Neither calculated nor measured, every value below is a machine-learned model's estimate of what the named method would find. Some random noise has been added.

ML-estimated r2SCAN puts the relaxed interfacial work of separation for the TiN(001)/C-ended ζ-Fe2N-type W2C(110) interface after the addition of an amount of B equivalent to 0.44 ML (remark: not checked against measurements) at 1.15 J/m2.
Property: relaxed film-substrate work of separation; system: an interface holding Cl at 0.18 monolayer coverage between Cu(111) and ZrN(110) (rock salt structure) (remark: not checked against measurements); ML-estimated r2SCAN value: 0.0 J/m².
Checked the ML-estimated r2SCAN+rVV10 relaxed work of adhesion for Ta(110) on Ti-ended Ti2AlN(0001) (211 MAX structure) with 5.2 atoms of N per square nanometre where the two meet (remark: this method has passed no lab check, and failed one on pairs that react) and got 5.5 J/m².
At the ML-estimated r2SCAN level, the impurity-modified work of separation for a layer of Nb(110) on a substrate of BaO-ended BaTiO3(001) (cubic perovskite structure) with an amount of S equivalent to 2/3 ML sandwiched between them (remark: not checked against measurements) is 0.66 J/m².
Going by ML-estimated r2SCAN, the relaxed interfacial work of separation for MoB2(10-14) (rhombohedral MoB2 structure) covered first with 5.7 Cr atoms per square nanometre and then with Ir(111) (remark: not checked against measurements) should be 4.13 J/m².
Method: ML-estimated r2SCAN+rVV10; property: relaxed work of adhesion; structure: a layer of Ir(111) on a substrate of BaO-ended cubic perovskite-type BaSnO3(001) with O impurities at 3.9e14 cm⁻² sandwiched between them (remark: this method failed a lab check: a work of adhesion's change between two substrates); value: 0.80 J/m2.
Checked the ML-estimated r2SCAN relaxed work of adhesion for a layer of Cu3Au(111) on a substrate of fluorite-type CaF2(111) with Cl at a dose of 9.0e14 cm^-2 sandwiched between them (remark: not checked against measurements) and got 0.1 J/m².
Going by ML-estimated r2SCAN, the work of separation for the Ir(001)/TiO2(100) (rutile structure) boundary decorated with P impurities at 1.2e15 cm⁻² (remark: not checked against measurements) should be 0.08 J/m2.
Turning to the CoAl(110)/MoB2(01-12) (rhombohedral MoB2 structure) interface after the addition of 9.3 O atoms per square nanometre (remark: not checked against measurements), the ML-estimated r2SCAN impurity-modified work of separation amounts to about 1.2 J/m2.
Going by ML-estimated r2SCAN+rVV10, the work of separation (relaxed, with the impurity staying on whichever surface gives the lower energy) for the Fe(110)/MgSiN2(100) (β-NaFeO2 structure) interface with 7.8 O atoms per square nanometre (remark: this method failed its lab check) should be 1.06 J/m².
The short answer is that the ML-estimated r2SCAN+rVV10 relaxed interfacial work of separation for the Ag(001)/FeB-type HfSi(111) boundary decorated with C at a dose of 4.1e14 cm^-2 (remark: this method has passed no lab check, and failed one on pairs that react) is 2.0 J/m².
For the relaxed interfacial work of separation of ZnWO4(010) (wolframite structure) coated with Pd(111), with 4.4 Cl atoms per square nanometre at the boundary (remark: this method failed a lab check: a work of adhesion's change between two substrates), ML-estimated r2SCAN+rVV10 yields about 0.4 J/m².
Note that the ML-estimated r2SCAN interfacial work of separation (both surfaces relaxed, impurity retained by the one that binds it more strongly) for the Au(111)-on-Ta-ended ε-Fe2N-type Ta2N(0001) interface carrying 4.1 atoms/nm² of H (remark: not checked against measurements) is 2.9 J/m2.
